| Compound | Symmetry | System | Theory | Remark | Result |
|---|---|---|---|---|---|
| RhAg3Si8(101) slab | #10 | - | ML-r²SCAN+rVV10 | - | E_vac − E_F 4.75 eV |
| KMnBr3 | #62 | - | ML-r²SCAN+U+rVV10 | - | hole effective mass m_h* 3.7 m_0 |
| Li4NiN2 | #166 | - | ML-HSE | - | estimated band-gap energy 1.95 eV |
| LaSc0.5Lu0.5O3–barium titanate heterointerface (substrate: BaTiO3(001)) | - | - | an ML model of a dielectric-dependent hybrid + spin-orbit coupling | this method failed a lab check | valence band offset E_v(first layer) − E_v(second layer) 0.07 eV |
| PrBiO3 | R3c | - | ML-HSE | - | static dielectric constant ε_0 22.0 |
| ThB2N2(111) slab | #127 | - | ML-r²SCAN | - | E_vac − E_F 2.68 eV |
| Rb2SbF5 | #63 | at a temperature of 300 K | ML-r²SCAN+U | - | lattice thermal conductivity κ_l in the absence of isotopic disorder 0.74 W/mK |
| Cu(111) on CaWO4(001) (scheelite structure) | - | - | ML-r²SCAN+rVV10 with HSE06 band edges | - | barrier height Φ_Bn 1.21 eV |
| Be18Ag2B4S25 | P-421m | - | ML-r²SCAN | without LO-TO splitting | highest optical phonon frequency at Γ 804 1/cm |
| AlNi9O2 | #123 | - | ML-r²SCAN | - | Drude plasma energy ħΩ_p 2.45 eV |
| Na5SbO5 | #205 | - | ML-r²SCAN | - | hole effective mass m_h* 18.0 m_0 |
| LiEuYbAlSbSe2 | #194 | - | ML-r²SCAN | - | bulk modulus 46.8 GPa |